Machine-learning estimates, not calculations

- InGaZnO₄ in P2/m, No. 10, Fᵢ-Sr_{Zn} pair, ordered mixed crystal: ML-HSE binding energy (positive if they attract) (Sr_Zn(0) + F_i(+1) → Sr_Zn–F_i(+1)) 0.72 eV